{"compound": "Sn4Se3", "space_group": "I-43d, cubic", "system": "(611) surface", "method": "ML-r2SCAN meta-GGA", "E_surf [J/m²]": 0.2}
{"compound": "WMo2Al", "space_group": "Ama2, orthorhombic", "system": "(100) surface", "method": "ML-r2SCAN meta-GGA", "E_surf [J/m²]": 3.0}
{"compound": "Cs5Co9CuAs10", "space_group": "P4/n, tetragonal", "system": "(121) surface", "method": "ML-r2SCAN meta-GGA", "E_surf [J/m²]": 0.4}
{"compound": "Ti2Al", "space_group": "I4/mcm, tetragonal", "system": "(321) surface", "method": "ML-r2SCAN meta-GGA", "E_surf [J/m²]": 2.0}
{"compound": "PdCo3Ge", "space_group": "R3m, rhombohedral", "system": "(0001) surface", "method": "ML-r2SCAN meta-GGA", "E_surf [J/m²]": 1.2}
{"compound": "V8Si3GeB5", "space_group": "P-6m2, hexagonal", "system": "(10-12) surface", "method": "ML-r2SCAN meta-GGA", "E_surf [J/m²]": 2.6}
{"compound": "Ca2Cu3Ga", "space_group": "R-3m, rhombohedral", "system": "(10-17) surface", "method": "ML-r2SCAN meta-GGA", "E_surf [J/m²]": 0.9}
{"compound": "Mg2PdZn3", "space_group": "P4332, cubic", "system": "(221) surface", "method": "ML-r2SCAN meta-GGA", "E_surf [J/m²]": 1.3}